- ordered BaTe₀.₅S₀.₅ in R-3m, rhombohedral: ML-r2SCAN+SOC spin-splitting parameter α of the valence band 0.0000 eV Å
- KNaReCl6 in Cm: ML-r2SCAN+SOC spin-splitting parameter α of the valence band 0.0692 eV Å